These calculated values have been blurred a little, so none is exact.

Note on a vacancy–In defect pair (V_O–In_Sn) in rutile tin dioxide (P4_2/mnm, No. 136) (remark: at or just beyond a band edge in HSE06): transition level above valence band (+1/-1) with approximate r²SCAN is 2.3 eV.
Evaluating the transition level above valence band (0/-1) for a Mn–As defect pair (Mn_Ga–As_N) in hexagonal gallium nitride with approximate HSE06 gives 2.2 eV.
The entry for a C–C defect pair (C_Al–C_Al) in α-aluminum oxide (R-3c, No. 167) (remark: the host may rearrange around C_Al–C_Al(0); C_Al–C_Al(0) may not be converged) records the approximate HSE06 transition level above valence band (0/-2) as about 5.87 eV.
For Y on Al's site next to a vacancy of Al in α-Al2O3 (R-3c) (remark: Y_Al–v_Al can rearrange into a lower defect), we find the approximate PBE0 transition level above valence band (0/-1) to be 1.46 eV.
With the approximate HSE06 functional, the transition level above valence band (-1/-3) for interstitial H next to interstitial O in hexagonal La2O3 (P-3m1) (remark: the host may rearrange around H_i–O_i(-3); H_i–O_i(-3) may not be converged) works out to 4.69 eV.
